Approximate values from a learned model for known or invented materials:

At the ML-DFT-r2SCAN level, trigonal GeIrMgO6 [P-31c] shows a distance to the next conduction band of its spin of 0.02 eV.

According to ML-r2SCAN+U, monoclinic MnO8Sr2V2 [P2_1/c] has a distance to the next conduction band of its spin of 0.00 eV.